Surrogate-model predictions

formula, theory, remark, result
tantalum carbide (100)/zirconium disulfide (0001) stack, surrogate r2SCAN+rVV10, this method failed a lab check: work of separation, work of interfacial separation 0.96 J/m^2
TmTl(100)/dititanium carbide (100) stack, surrogate r2SCAN+rVV10, -, work of interfacial separation 2.53 J/m^2
Bi2GeTe4(0001)/Ca4P2O(101) stack, surrogate r2SCAN+rVV10, -, work of interfacial separation 0.64 J/m^2
SrSn(010)/monoclinic molybdenum dioxide (100) stack, surrogate r2SCAN+rVV10, -, work of interfacial separation 1.35 J/m^2
copper dialuminide (110)/scandium trialuminide (100) stack, surrogate r2SCAN+rVV10, -, work of interfacial separation 2.34 J/m^2
lanthanum(111) on top of lithium niobate (11−20), surrogate r2SCAN+rVV10, this method failed a lab check: a work of adhesion's change between two substrates, work of separation (WoS) 1.9 J/m^2
trinickel diselenide (10-11)/thorium(111) stack, surrogate r2SCAN+rVV10, -, work of interfacial separation 2.71 J/m^2
zirconium(0001) on top of titanium monosilicide (001), surrogate r2SCAN+rVV10, "this method has passed no lab check, and failed one on pairs that react", work of separation (WoS) 3.38 J/m^2